# Properties predicted by machine learning for possibly hypothetical materials

Calculations on Ag4BaIn3Sr2 (P-4m2, tetragonal) with ML-r2SCAN yield a reflectivity at 550 nm of 63.9 %.
With ML-r²SCAN shifted to the HSE06 gap, we obtain for F3Mo2O2 (C2/c, monoclinic) an estimated absorption onset relative to the band gap of 0.170 eV.
With ML-r2SCAN, we obtain for RbZr3ReO10 (P-42m) a cohesive energy per atom with spin-orbit coupling (SOC) of 6.46 eV atom⁻¹.
Calculations on Ag2Si3Y3 (Cmcm, orthorhombic) with ML-r2SCAN yield a V/N of 20.8 Å^3/atom.